Surrogate-model predictions for materials that may not exist (not simulated directly):

ML-r2SCAN+rVV10 gives amorphous Mo53Y27Zr20 oxide (remark: a learned potential made the glass) an energy of formation of -2.95 eV atom⁻¹.
ML-r2SCAN+rVV10 with HSE06 band edges gives 1L-SnO/1T-TaSe2 (remark: this method failed a lab check) a φ_Bn of 2.66 eV.
ML-r²SCAN predicts that the (100) surface of W4Co2In3Ga2 (P2/m) has a γ_surf of 0.59 J/m2.
ML-r2SCAN with hybrid band edges predicts that the 4H-SiC/amorphous Nb0.6Si0.4O1.4N0.6 interface (remark: a learned potential made the glass; this method failed a lab check) has a conduction band offset of Nb0.6Si0.4O1.4N0.6 with respect to 4H-SiC of -0.15 eV.
ML-HSE06 gives a (10-10)-oriented trigonal Sr3Ga3AsSi2O14 surface (#150) (from the bulk band edges) a valence band maximum below the vacuum level of 8.23 eV.
an ML model of a learned potential predicts that amorphous Si73Ti27 oxide has a dens. of 2.48 g/cm³.
ML-r²SCAN predicts that the (110) surface of RbNaS (P4/nmm) (from the bulk band edges) has a valence band maximum below the vacuum level of 3.85 eV.
ML-r2SCAN+rVV10 with HSE06 band edges gives monolayer PdS2 on VN(100) (remark: this method failed a lab check) a φ_Bn of 0.43 eV.
ML-HSE06 gives triclinic BiTe3PbClO8 (#2) a predicted energy band gap of 4.00 eV.
ML-HSE06 predicts that monoclinic PbMn(PO4)2 (#12) has a predicted energy band gap of 3.05 eV.
ML-HSE06 gives triclinic Cs8K16Sr7CaCl40 (#2) a predicted energy band gap of 6.34 eV.
ML-r2SCAN+rVV10 with HSE06 band edges predicts that 1L-WSSe (S side down)/cobalt (10-10) (remark: this method failed a lab check) has a φ_Bn of 0.56 eV.
ML-r2SCAN+rVV10 gives 1L-PtSe2/gallium (010) a W_ad (unrelaxed) of 0.87 J/m2.
ML-r²SCAN predicts that La and C on each other's sites in monoclinic La3BiSb7C2 (#12) (charge: 0) has a swap energy ΔE_swap for two nearby atoms of 4.08 eV.
ML-PBEsol gives the (112) surface of Mn2B (I4/mcm) an electron work function of 4.34 eV.
ML-r²SCAN predicts that a (1 0 0)-oriented monoclinic As3N5 surface (#15) (from the bulk band edges) has a valence band maximum below the vacuum level of 5.97 eV.
ML-r²SCAN predicts that amorphous S67Ti20Mg13 oxynitride with 24% N (remark: a learned potential made the glass) has a predicted band gap including tail states of 1.91 eV.
ML-r2SCAN+rVV10 with HSE06 band edges predicts that 1L-arsenene/nickel disilicide (111) (remark: this method failed a lab check) has a φ_Bn of 0.75 eV.
ML-r²SCAN gives tetragonal SrY4In5 intermetallic (#123) a bulk elastic modulus of 53 GPa.
ML-r²SCAN predicts that monoclinic MnPt5 intermetallic (#12) has a heat of formation of -0.31 eV atom⁻¹.
ML-r²SCAN gives the (2 0 1) surface plane of tetragonal ScFe4P2 (scandium iron phosphide) (#136) a γ_surf of 1.68 J/m2.
an ML model of a learned potential gives amorphous Sr39Al35Si26 oxide a dens. of 3.42 g/cm³.
ML-r²SCAN gives glassy Fe83Co3B14 (remark: a learned potential made the glass; the modulus is about 15% above a fully relaxed glass's) a tensile modulus of 162 GPa.
ML-rev-vdW-DF2 predicts that Mg2MnCr6Se12 (R-3) has a heat of formation of -0.54 eV atom⁻¹.